Crystal, Symmetry, Functional, Predicted VBM–CBM gap [eV]
tetragonal LaIrIn6, "P4/mmm, No. 123", ML-r2SCAN, 0.00
triclinic MgV4S8, "P-1, No. 2", ML-r2SCAN, 0.00
tetragonal Na2SrCeF8, "I-4m2, No. 119", ML-r2SCAN, 2.98
InAlMoO6, P42nm, ML-r2SCAN+U, 1.58
monoclinic GeTeSe, "C2/m, No. 12", ML-r2SCAN+rVV10, 0.00
monoclinic Sr2Cu2Te3AsO13, "Cc, No. 9", ML-r2SCAN, 1.11
monoclinic CaAuSn2, "P21/m, No. 11", ML-r2SCAN, 0.00
monoclinic AuSi31, "Cm, No. 8", ML-r2SCAN, 0.00